# ML estimates for materials that may not exist (not first-principles results)

orthorhombic Li4La3Ge4(011) surface in Immm, No. 71 by ML-DFT-r2SCAN => E_vac − EF 2.93 eV